# Learned estimates of DFT results for possibly hypothetical materials (not first-principles results)

1. a-Al2O3 covered by Au3Ti: ML-r2SCAN (remark: a learned potential made the glass) unrelaxed work of adhesion 1.4 J m-2
2. a-ZrO2 covered by crystalline Sc3Zr: ML-r2SCAN (remark: a learned potential made the glass) unrelaxed work of adhesion 5.0 J m-2
3. Lu3Nb on amorphous HfO2: ML-r2SCAN (remark: a learned potential made the glass) unrelaxed work of adhesion 4.0 J m-2
4. a-HfSiO4 covered by NbW: ML-r2SCAN (remark: a learned potential made the glass) unrelaxed work of adhesion 2.0 J m-2